Output of a DFT surrogate for real and hypothetical materials

When the tetragonal calcium molybdate (001)/tetragonal copper indium sulfide (101) heterojunction is calculated with ML-r2SCAN+rVV10 with HSE06 band edges, the valence band offset E_v(CaMoO4) − E_v(CuInS2) is -3.23 eV.
When the tetragonal lanthanum oxytelluride (103)/tetragonal barium titanate (110) heterojunction is calculated with ML-r2SCAN+rVV10 with HSE06 band edges, the valence band offset E_v(La2O2Te) − E_v(BaTiO3) is 2.54 eV.